Estimates, from a fitted model

Each compound, then its ML-estimated formation enthalpy [eV per atom]
RbTaIn2O2F8 -2.9
Ti$_5$Zn$_6$ -0.24
K2PbBr4 -1.5
K2SeO3 (P21/c) -1.7
Bi$_2$Dy$_4$MnSe$_{18}$Si$_4$ -1.1
Sr14Si19 -0.46
Nd$_3$O$_3$Sb -3.0
AgAl$_2$Br$_9$Cs$_2$ -1.5
Na2TiO3 (C2/c) -2.7
Ga$_6$PtSe$_{11}$ -0.69
In$_3$Nb -0.09
CdZn$_2$ -0.01
Fe$_{2.41}$Al$_{0.324}$Yb$_{0.036}$O$_4$ -1.9
FeV$_3$ (Pmmn, no. 59) -0.14
Br$_6$GdRb$_3$ -2.1
CaPt -0.9
AsFe$_2$Mn (Fm$\bar{3}$m, no. 225) -0.19
B$_3$CdMg$_4$P$_3$S$_{17}$ -0.8
HoRhYb$_4$Zr$_2$ -0.30
MgNi$_3$ -0.16
F$_7$SbZn (Imma, no. 74) -2.4
Ca$_4$HfSn$_3$ -0.63
NiZn2O4 -1.4
Cr2ReSe5 -0.58
O$_5$Yb$_3$ -3.7
F$_6$ScSr -3.9
K2Sb -0.54
Ba4P2Ho2H2O13 -3.1
Ni$_6$S$_9$Sb$_4$ -0.44
Ho$_2$O$_7$Te$_2$ (Fd$\bar{3}$m, no. 227) -2.5
Cu0.92Co2.07O1.6S2.4 -0.75
CIn$_4$O$_4$ -1.3